Predictions of a model fitted to DFT (not simulated directly)

* O5 Sm2 Sn2 Te2 (I4/mmm), 300 K: ML-r²SCAN+rVV10 isotopically pure lattice thermal conductivity 6 W/(m K)